Machine-learning estimates, not calculations

Q: What does ML-estimated r2SCAN+rVV10 give for Pnma LaRhO3(110) on P3221 SiO2(10-10)?
A: The work of separation is 2.4 J m⁻².

Task: estimate the ML-estimated r2SCAN+rVV10 result for P63/mmc Tl(0001) on Fm-3m Ag(111).
Answer: work of separation 1.4 J m⁻²

Q: What does ML-estimated r2SCAN+rVV10 give for P63/mmc Pm(0001) on P63mc InN(0001)A (remark: this method failed a lab check: work of separation)?
A: The work of separation is 3.5 J m⁻².

Q: What does ML-estimated r2SCAN+rVV10 give for P6/mmm AlB2(10-11) on P63/mmc AuSn(0001)?
A: The work of separation is 1.8 J m⁻².

Task: estimate the ML-estimated r2SCAN+rVV10 result for a film of rock-salt LaBi(100) on tetragonal PdS(001) (remark: this method failed a lab check: work of separation).
Answer: work of separation 1.7 J m⁻²

Q: What does ML-estimated r2SCAN+rVV10 give for a film of orthorhombic Cu$_{2}$SnTe$_{3}$(010) on tetragonal CuInSe$_{2}$(101) (remark: this method failed a lab check: work of separation)?
A: The work of separation is 0.3 J m⁻².

Task: estimate the ML-estimated r2SCAN+rVV10 result for a film of cubic Cu$_{3}$Au(111) on hexagonal ZrB$_{2}$(10$\bar{1}$1).
Answer: work of separation 3.2 J m⁻²

Task: estimate the ML-estimated r2SCAN+rVV10 result for a film of fcc Pd(111) on trigonal CaCd$_{2}$Sb$_{2}$(10$\bar{1}$1) (remark: this method failed a lab check: work of separation).
Answer: work of separation 2.3 J m⁻²

Task: estimate the ML-estimated r2SCAN+rVV10 result for Sr(001) on IrO2(110) (rutile structure) (remark: this method has passed no lab check, and failed one on pairs that react).
Answer: work of separation 3.3 J m⁻²

Task: estimate the ML-estimated r2SCAN+rVV10 result for a film of orthorhombic CaBr$_{2}$(010) on orthorhombic Ba$_{2}$PdF$_{6}$(100).
Answer: work of separation 0.8 J m⁻²

Task: estimate the ML-estimated r2SCAN+rVV10 result for a film of tetragonal Ta$_{4}$N$_{5}$(001) on hexagonal Nb$_{3}$S$_{4}$(10$\bar{1}$0).
Answer: work of separation 2.2 J m⁻²

Q: What does ML-estimated r2SCAN+rVV10 give for Pt(001) on VSi-ended V3Si(001) (A15 structure) (remark: this method has passed no lab check, and failed one on pairs that react)?
A: The work of separation is 5.3 J m⁻².

Task: estimate the ML-estimated r2SCAN+rVV10 result for Sn(100) on SrMoO3(110) (cubic perovskite structure) (remark: this method has passed no lab check, and failed one on pairs that react).
Answer: work of separation 1 J m⁻²

Q: What does ML-estimated r2SCAN+rVV10 give for a film of B2 VTc(111) on hexagonal ZnS(10$\bar{1}$0) (remark: this method failed a lab check: work of separation)?
A: The work of separation is 2 J m⁻².

Q: What does ML-estimated r2SCAN+rVV10 give for a film of stannite Cu$_{2}$CdSnTe$_{4}$(001) on PbFCl-type CaHBr(001)?
A: The work of separation is 0.2 J m⁻².

Q: What does ML-estimated r2SCAN+rVV10 give for a film of tetragonal CuAl$_{2}$(110) on rhombohedral CaCO$_{3}$(10$\bar{1}$4) (remark: this method failed a lab check: work of separation)?
A: The work of separation is 1 J m⁻².

Q: What does ML-estimated r2SCAN+rVV10 give for a film of tetragonal Ta$_{2}$Se(001) on cubic MgTe$_{2}$(100) (remark: this method failed a lab check: work of separation)?
A: The work of separation is 0.3 J m⁻².

Q: What does ML-estimated r2SCAN+rVV10 give for a Sc(0001) coating on RuB$_{2}$(110) (remark: this method has passed no lab check, and failed one on pairs that react)?
A: The work of separation is 4.8 J m⁻².

Q: What does ML-estimated r2SCAN+rVV10 give for a film of B2 VTc(111) on orthorhombic TiGe$_{2}$(010)?
A: The work of separation is 4.2 J m⁻².

Q: What does ML-estimated r2SCAN+rVV10 give for a film of hexagonal Hf$_{5}$Ge$_{3}$(10$\bar{1}$0) on orthorhombic HfGeTe$_{4}$(010) (remark: this method failed a lab check: work of separation)?
A: The work of separation is 1.8 J m⁻².

Q: What does ML-estimated r2SCAN+rVV10 give for a film of tetragonal MnAl(001) on hexagonal LaGa$_{2}$(10$\bar{1}$1)?
A: The work of separation is 2.5 J m⁻².

Q: What does ML-estimated r2SCAN+rVV10 give for a film of hexagonal Pt$_{2}$B(0001) on Heusler Co$_{2}$MnGe(111)?
A: The work of separation is 4.2 J m⁻².

Q: What does ML-estimated r2SCAN+rVV10 give for a film of α-Ti$_{3}$AlC$_{2}$(0001) on cubic AlAs(111)B (remark: this method failed a lab check: work of separation)?
A: The work of separation is 3.2 J m⁻².

Task: estimate the ML-estimated r2SCAN+rVV10 result for a film of monoclinic Pd$_{7}$Se$_{2}$(001) on cubic C(100) (remark: this method failed a lab check: work of separation).
Answer: work of separation 4 J m⁻²

Q: What does ML-estimated r2SCAN+rVV10 give for Pnma ZrGe(110) on I4/mcm Mo2B(001)?
A: The work of separation is 3.7 J m⁻².

Q: What does ML-estimated r2SCAN+rVV10 give for P213 PtAl(111) on F-43m ZnS(111)A (remark: this method failed a lab check: work of separation)?
A: The work of separation is 1.4 J m⁻².

Task: estimate the ML-estimated r2SCAN+rVV10 result for a film of monoclinic MoO$_{2}$(010) on monoclinic TaAs$_{2}$(20$\bar{1}$).
Answer: work of separation 0.8 J m⁻²

Task: estimate the ML-estimated r2SCAN+rVV10 result for an Os(0001) coating on VSi-ended V$_{3}$Si(001) (remark: this method has passed no lab check, and failed one on pairs that react).
Answer: work of separation 5.9 J m⁻²

Q: What does ML-estimated r2SCAN+rVV10 give for I4/mmm MoSi2(001) on Cmc21 Bi2SiO5(110) (remark: this method failed a lab check: work of separation)?
A: The work of separation is 1.5 J m⁻².

Q: What does ML-estimated r2SCAN+rVV10 give for a film of rhombohedral Bi$_{2}$Te$_{2}$S(0001) on hexagonal BN(0001)?
A: The work of separation is 0.3 J m⁻².

Q: What does ML-estimated r2SCAN+rVV10 give for a film of tetragonal Cu$_{2}$CdSiTe$_{4}$(103) on half-Heusler TmNiSb(110)?
A: The work of separation is 1.4 J m⁻².

Q: What does ML-estimated r2SCAN+rVV10 give for a film of hexagonal SrPd$_{5}$(10$\bar{1}$0) on hexagonal LaBr$_{3}$(10$\bar{1}$0) (remark: this method failed a lab check: work of separation)?
A: The work of separation is 0.7 J m⁻².